Machine-learning estimates, not calculations

β-Ga2O3, complex of Cd at a site normally held by Ga and Ge on the Ga sublattice at nearest-neighbour separation; estimated HSE06; defect-pair binding energy for Cd_Ga(0) + Ge_Ga(+1) → Cd_Ga–Ge_Ga(+1) 0.19 eV
wurtzite GaN, 1NN complex of one Sr atom in place of a host Ga atom with Zn substituting for Ga; ML-estimated HSE06 (remark: shallow levels aren't counted); thermodynamic charge transition level (0/-1) from the valence band 0.64 eV
bixbyite In2O3, Na_In-N_i complex; surrogate HSE06; defect-pair binding energy for Na_In(0) + N_i(+2) → Na_In–N_i(+2) 2.35 eV
In0.5Ga0.5As, with In and Ga in alternate (001) planes (the real alloy is mostly random), Te substituting for As beside Cu substituting for In; ML-HSE06 (remark: shallow levels aren't counted); (0/-1) level measured from the valence band maximum 0.06 eV
zinc-blende InP, H interstitial with a single Te atom replacing P as its nearest neighbour; ML-HSE06; pair binding energy for a Fermi level at the valence band's top -0.37 eV
zinc-blende GaSb, Sc substituting for Ga paired with a H interstitial; surrogate HSE06; binding energy (positive if they attract) (Sc_Ga(0) + H_i(-1) → Sc_Ga–H_i(-1)) 0.27 eV
α-quartz SiO2 [P3221], Cu on Si's site next to interstitial C; estimated HSE06; pair binding energy for a Fermi level at the conduction band's bottom -2.17 eV
wurtzite AlN, Sn_Al-Zr_Al complex; ML-HSE06; fixed-charge binding energy for Sn_Al(+1) + Zr_Al(+1) → Sn_Al–Zr_Al(+2) -0.55 eV
2H-WSe2, Cd atom occupying a W site next to Na at a W site; ML-estimated HSE06; binding energy with the Fermi level at mid-gap 1.05 eV
rutile GeO2 [P42/mnm], As_Ge-Fe_Ge pair; ML-HSE06; binding energy of the pair in charge state +2 -0.2 eV
cubic ZnS, W substituting for Zn paired with a Fe_i interstitial; surrogate HSE06; reaction energy gain for W_Zn(0) + Fe_i(0) → W_Zn–Fe_i(0) 0.68 eV
alpha-Al2O3 [R-3c], nearest-neighbour pair of Ti substituting for Al and the Cu-on-Al substitution; estimated HSE06 (remark: shallow levels aren't counted); transition level above valence band (-2/-3) 7.28 eV
wurtzite ZnO, hydrogen interstitial beside silicon in place of one oxygen atom; estimated HSE06; energy released by the reaction Si_O(+4) + H_i(+1) → Si_O–H_i(+5) -1.1 eV
polar orthorhombic HfO2, Ta_Hf substitutional defect adjacent to interstitial Cr; ML-HSE06 (remark: shallow levels aren't counted); thermodynamic -1/-2 level above the valence band 5.13 eV
monoclinic ZrO2, Co_i-Ni_i pair; ML-estimated HSE06; energy gain upon Co_i(-1) + Ni_i(-1) → Co_i–Ni_i(-2) 0.46 eV
hafnon, HfSiO4, complex of a single Sc atom replacing Si and substitutional Ti on the Si site at nearest-neighbour separation; estimated HSE06; association energy for Sc_Si(+1) + Ti_Si(0) → Sc_Si–Ti_Si(+1) 0.29 eV
BAs, interstitial Mo atom in the +1 charge state, zinc-blende; ML-estimated r2SCAN; migration barrier 2.62 eV
HfZrO4 [Pc], 0 state of Re(i), ordered ferroelectric; estimated HSE06; rate-limiting migration barrier 2.13 eV
TiO2 [P42/mnm], interstitial Ag atom with charge +3, rutile; ML-estimated r2SCAN; migration barrier 0.71 eV
hcp Ru, Ru-site W with an adjacent Ru vacancy; estimated r2SCAN; migration barrier 2.44 eV
silicon, Ga_Si bound to a nearest-neighbour Si vacancy [-2]; surrogate r2SCAN; hopping barrier for long-range diffusion 1.12 eV
β-Si3N4, Al-on-Si substitution adjacent to Be occupying one Si site; estimated HSE06; binding energy (positive if they attract) (Al_Si(0) + Be_Si(0) + h⁺ → Al_Si–Be_Si(+1)) 0.68 eV
hexagonal La2O3 [P-3m1], nearest-neighbor pair of a Cl atom occupying an O site and Ca at a La site; surrogate HSE06; binding energy (positive if they attract) (Ca_La(0) + Cl_O(+3) → Ca_La–Cl_O(+3)) 0.77 eV
diamond (C), single Mn interstitial as a nearest neighbour of the Na-on-C substitution; ML-predicted HSE06 (remark: shallow levels aren't counted); CBM-referenced depth of ε(0/-1) 2.4 eV